Task: estimate the ML-DFT-r2SCAN result for Y5Ir2Sb in I4/mcm.
Answer: lowest principal unscreened plasma frequency 2.05 eV

Task: estimate the ML-DFT-r2SCAN result for Sr2La9Pd8Au4 in Cmmm.
Answer: lowest principal unscreened plasma frequency 2.11 eV

Task: estimate the ML-DFT-r2SCAN result for CoRhAl2 in P4/mmm.
Answer: lowest principal unscreened plasma frequency 3.80 eV

Q: What does ML-r²SCAN+rVV10 give for La6Sb3P2Se in I-4m2, No. 119?
A: The lowest principal unscreened plasma frequency is 2.41 eV.

Q: What does ML-DFT-r2SCAN give for Pt8Si2S in C2/m, No. 12?
A: The lowest principal unscreened plasma frequency is 3.17 eV.

Q: What does ML-DFT-r2SCAN give for Mg4CaAs3N8 in R-3m?
A: The lowest principal unscreened plasma frequency is 1.58 eV.

Q: What does ML-DFT-r2SCAN give for SrFe4Pt8 in I4/mmm, No. 139?
A: The lowest principal unscreened plasma frequency is 3.44 eV.

Q: What does ML-DFT-r2SCAN give for ThIrAl2 in Cmcm, No. 63?
A: The lowest principal unscreened plasma frequency is 3.14 eV.